Machine-learning estimates, not calculations

Within ML-predicted HSE06, P on O's site next to Ta on Hf's site in monoclinic HfO2 (remark: shallow levels aren't counted) is found to have a +2/0 thermodynamic level below the CBM of 3.52 eV.

Within surrogate HSE06, Sb on Ge's site next to interstitial N in germanium (remark: shallow levels aren't counted) is found to have a depth of the +1/0 level below the CBM of 0.56 eV.

Within ML-estimated HSE06, the P_Hf-Ti_Hf pair in HfZrO4 (Pc) (an ordered alloy) (remark: shallow levels aren't counted) is found to have a ε(+1/0) measured down from the conduction band edge of 1.88 eV.